Estimates, from a fitted model

Columns: ML-estimated band gap E_g [eV]; ML-estimated bulk modulus B [gigapascals]; ML-estimated static relative permittivity; ML-estimated melting point [kelvin]
Ca(ErS₂)₂ is 2.92 71 14.1 1932
NaY₅FeAs₂S₁₂ is 1.49 62 15.6 1353
InAg₁.₇₅Bi₀.₀₅₇₅Sb₅.₆₉₂₅Se₁₁ is 0.91 35.6 66 833
CuAs1.99I0.01O4 is 2.33 30.5 7.4 880
Zn2PbO4 is 2.12 155 13.9 1455
CsAuCl4 is 2.43 12.1 5.1 558
PSnSe is 0.92 33.7 23.2 906
HSbSe₂ is 1.49 20.7 31.7 593
Rb₂Hg₃O₄ is 2.57 35.1 9.2 897
Ba₈In₁₀B₁₂O₄₁ is 3.67 87 10.8 1650
Gd3Mg0.485Zn0.015SiS7 is 2.85 71 16.0 1599
Ba₄Ge₃Br₂O₉ (space group P6₃) is 4.55 58 9.4 1631
In₇Cu₃GaS₁₅ is 1.52 60 12.7 1209
Cs2RbSbCl6 is 3.23 14.4 9.9 810
Cs₂Ba₀.₀₁Pd₀.₉₉Se₈ is 1.48 15.0 10.0 746
ZnGaAlS₂.₈Se₁.₂ is 3.58 53 8.4 1459
Na₂CdGe₂O₆ is 3.86 66 7.4 1251
Zn0.94Cd0.06GeAs2 is 1.09 70 14.0 1084
Ce(AlS₂)₃ is 2.39 52 12.0 1556
Ga1.51Cu0.49S2.8 is 2.39 58 9.5 1356
Cs₂Cd₃S₄ is 3.18 26.7 10.4 1273
RbSb0.96Nb0.04O2 is 2.82 25.8 9.0 964
SrZn₄Ga₂S₈ is 3.17 53 10.3 1435
Tl₂WSe₄ is 1.37 18.6 22.0 801
InSnAsTe is 0.19 38.2 24.3 885
BaSiLi₂S₄ is 4.22 44.6 9.4 1467
Cs₀.₉₄K₀.₀₆DyZnS₃ is 3.24 32.0 10.7 1550
YS2 (space group P21/c) is 2.06 85 15.1 1793
SrLa1.98Ga0.02ZnO5 is 4.74 117 27.3 1983
HgNdO₂ is 2.75 87 14.6 1556
Bi0.95Nb0.05SeI is 1.19 21.9 38.4 840
La₃WO₆Br₃ is 3.58 83 18.0 1674